Surrogate-model predictions

wurtzite AlN, Na_Al-N_i pair by ML-predicted HSE06 -> binding energy with the Fermi level at the conduction band's bottom -1.94 eV
litharge-type SnO, nearest-neighbour pair of the B_Sn substitutional defect and the Cu_i defect by surrogate HSE06 -> binding energy at E_F = mid-gap 0.75 eV
baddeleyite (ZrO2), complex of a F interstitial and an extra, interstitial K atom by estimated HSE06 (remark: shallow levels aren't counted) -> position of the +1/0 level above the VBM 1.07 eV
β-Ga2O3 (C2/m), P on O's site next to interstitial vanadium (V, which isn't a vacancy) by ML-estimated hybrid DFT (HSE06) -> binding energy (positive if bound) for (P_O-vanadium_i)^2+ from P_O^0 + vanadium_i^2+ 1.2 eV
zinc-blende GaP, Br on P's site next to Se on P's site by ML-HSE06 (remark: shallow levels aren't counted) -> thermodynamic charge transition level (+2/+1) from the valence band 1.23 eV
ZrSiO4 (I41/amd), As on the Si site paired with a La atom occupying a Zr site by estimated HSE06 -> binding energy for As_Si(+1) + La_Zr(-1) → As_Si–La_Zr(0) 0.44 eV
SiC (F-43m), In migration by the vacancy mechanism, 3C, on Si's site, paired with a vacancy of Si, charge +3 by surrogate HSE06 -> hopping barrier for long-range diffusion 6.41 eV
monoclinic HfO2 (P21/c), interstitial Cu atom paired with an interstitial H atom at nearest-neighbour distance by ML-predicted HSE06 -> binding energy of the complex formed via Cu_i(-1) + H_i(-1) → Cu_i–H_i(-2) 0.15 eV
cubic Y2O3 (Ia-3), P_O-Zn_Y pair by ML-HSE06 -> fixed-charge binding energy for P_O(0) + Zn_Y(-1) → P_O–Zn_Y(-1) 1.31 eV
cubic GaAs, Al_Ga substitutional defect immediately neighbouring substitutional Zn on the Ga site by ML-estimated HSE06 -> pair binding energy at total charge -1 0 eV
bixbyite In2O3, F in place of one O atom paired with a P_O substitution by estimated HSE06 -> neutral-state association energy 1.24 eV
rutile SnO2 (P42/mnm), complex of Ca substituting for Sn and N substituting for O by estimated HSE06 (remark: shallow levels aren't counted) -> E(+2/+1) − E_VBM 1.28 eV
wurtzite GaN, Li substituting Ga and migrating via a Ga vacancy, q = -5 by ML-r2SCAN -> migration barrier 1.93 eV
beta-Si3N4, complex of the P-on-Si substitution and one Ge atom in place of a host Si atom at nearest-neighbour separation by ML-HSE06 (remark: shallow levels aren't counted) -> ε(+1/-1) − E_V 3.9 eV
ZnSe, interstitial Mo atoms with charge +2, zinc-blende by estimated HSE06 -> activation energy for migration 1.02 eV
Hf0.5Zr0.5O2 in hafnia's polar orthorhombic form, with Hf and Zr in alternate (001) planes, N_O substitution paired with interstitial F by estimated HSE06 -> binding energy for N_O(+3) + F_i(0) → N_O–F_i(+3) 1.87 eV
InGaZnO4 (P2/m), Na on the Zn sublattice next to Be occupying one Zn site, an ordered alloy by ML-HSE06 -> binding energy associated with Be_Zn(0) + Na_Zn(-1) → Be_Zn–Na_Zn(-1) 0.18 eV
argutite (GeO2), substitutional selenium on the oxygen sublattice beside substitutional lithium on the germanium sublattice by surrogate HSE06 -> reaction energy gain for Li_Ge(+1) + Se_O(+3) → Li_Ge–Se_O(+4) 6.23 eV
rhombohedral LaAlO3, vacancy left by a missing La atom adjacent to Na at a site normally held by La by ML-estimated HSE06 (remark: shallow levels aren't counted) -> transition level below conduction band (-4/-5) 3.96 eV
InP (F-43m), S migration by the vacancy mechanism, zinc-blende, on P's site, paired with a vacancy of P, charge -2 by ML-r2SCAN -> kinetic barrier to long-range diffusion 2.34 eV
TiC (Fm-3m), vacancy-mediated I diffusion, rock-salt, on Ti's site, paired with a vacancy of Ti by surrogate r2SCAN -> long-range migration barrier 5.27 eV
Al2O3, Cd substituting Al and migrating via a Al vacancy in charge state -3, θ-phase by ML-estimated r2SCAN -> energy barrier for diffusion (excluding formation) 2.55 eV
zinc-blende ZnS, Hf in interstitial configuration [+4] by estimated r2SCAN -> diffusion barrier 1.75 eV
C (Fd-3m), N at a C site next to O at a C site by surrogate HSE06 -> pair binding energy (N_C(0) + O_C(0) → N_C–O_C(0)) 3.74 eV